Task: estimate the ML-r2SCAN meta-GGA result for Sc2ZnRh (space group P4/mmm).
Answer: interband ε_2 at 1.25 eV 17.2

Task: estimate the ML-r2SCAN meta-GGA result for orthorhombic Sc4Cu3Ag intermetallic (space group Pmmm).
Answer: interband ε_2 at 1.25 eV 7.6

Q: What does ML-r2SCAN meta-GGA give for tetragonal Ba17InGa21Sb7Pd31 (space group P-4m2)?
A: The interband ε_2 at 1.25 eV is 23.0.

Task: estimate the ML-r2SCAN meta-GGA result for rhombohedral PtAu2 intermetallic (space group R-3m).
Answer: interband ε_2 at 1.25 eV 24.2

Task: estimate the ML-r2SCAN meta-GGA result for tetragonal HfMo4 intermetallic (space group I4/m).
Answer: interband ε_2 at 1.25 eV 40.3

Q: What does ML-r2SCAN meta-GGA give for SrIn2Pd (space group Cmcm)?
A: The interband ε_2 at 1.25 eV is 22.7.

Q: What does ML-r2SCAN meta-GGA give for tetragonal ScV6Cu3Si5Pd3 (space group P4_2/mmc)?
A: The interband ε_2 at 1.25 eV is 33.1.

Q: What does ML-r2SCAN meta-GGA give for tetragonal Ti6In2N (titanium indium nitride) (space group P4mm)?
A: The interband ε_2 at 1.25 eV is 29.5.

Q: What does ML-r2SCAN meta-GGA give for monoclinic Sc3Mg7Rh4 intermetallic (space group C2/m)?
A: The interband ε_2 at 1.25 eV is 30.5.

Q: What does ML-r2SCAN meta-GGA give for tetragonal PaSc2GaC (protactinium scandium gallium carbide) (space group P4/mmm)?
A: The interband ε_2 at 1.25 eV is 19.6.

Task: estimate the ML-r2SCAN meta-GGA result for hexagonal Ta2GaB (tantalum gallium boride) (space group P6_3/mmc).
Answer: interband ε_2 at 1.25 eV 24.5

Task: estimate the ML-r2SCAN meta-GGA result for tetragonal Ti3PdO (titanium palladium oxide) (space group I4/mcm).
Answer: interband ε_2 at 1.25 eV 31.2

Q: What does ML-r2SCAN meta-GGA give for hexagonal Cu5Si (copper silicide) (space group P-62m)?
A: The interband ε_2 at 1.25 eV is 25.4.

Task: estimate the ML-r2SCAN meta-GGA result for tetragonal LaRuRhIn intermetallic (space group P4/nmm).
Answer: interband ε_2 at 1.25 eV 24.7

Task: estimate the ML-r2SCAN meta-GGA result for V5Nb4Pt (space group P4/mmm).
Answer: interband ε_2 at 1.25 eV 41.2

Task: estimate the ML-r2SCAN meta-GGA result for monoclinic HfRh5 intermetallic (space group C2/m).
Answer: interband ε_2 at 1.25 eV 56.6

Q: What does ML-r2SCAN meta-GGA give for TiCu2Zn4 (space group Cmmm)?
A: The interband ε_2 at 1.25 eV is 32.0.

Task: estimate the ML-r2SCAN meta-GGA result for rhombohedral LaYGa2Zn4 intermetallic (space group R-3m).
Answer: interband ε_2 at 1.25 eV 28.4

Task: estimate the ML-r2SCAN meta-GGA result for trigonal Ba2Fe6Ga intermetallic (space group P-3m1).
Answer: interband ε_2 at 1.25 eV 23.6

Q: What does ML-r²SCAN+rVV10 give for tetragonal Au4SnNb2Ga intermetallic (space group I4/mmm)?
A: The interband ε_2 at 1.25 eV is 29.0.

Q: What does ML-r2SCAN meta-GGA give for Ta3SiC (space group P4/mbm)?
A: The interband ε_2 at 1.25 eV is 32.1.

Task: estimate the ML-r2SCAN meta-GGA result for tetragonal RhSi2Pt (space group P4/mmm).
Answer: interband ε_2 at 1.25 eV 13.5

Task: estimate the ML-r2SCAN meta-GGA result for monoclinic Pr2NiCu intermetallic (space group P2_1/m).
Answer: interband ε_2 at 1.25 eV 28.7

Q: What does ML-r2SCAN meta-GGA give for tetragonal GaPd7P2 (gallium palladium phosphide) (space group I4/mmm)?
A: The interband ε_2 at 1.25 eV is 33.8.